Machine-learning estimates, not calculations

Calculations on the hexagonal NiAs (10-11)/antifluorite Rh2P (111) interface with surrogate r2SCAN+rVV10 yield a separation work of 2.64 J m⁻².
Calculations on Pm-3m LaZn(100) on Fm-3m Cu(110) with surrogate r2SCAN+rVV10 yield a separation work of 3.21 J m⁻².
With surrogate r2SCAN+rVV10, we obtain for the tetragonal PrSF (001)/orthorhombic YCuS2 (100) interface a separation work of 0.78 J m⁻².
Calculations on the rhombohedral NiS (02-21)/cubic TaIr3 (100) interface with surrogate r2SCAN+rVV10 yield a separation work of 3.47 J m⁻².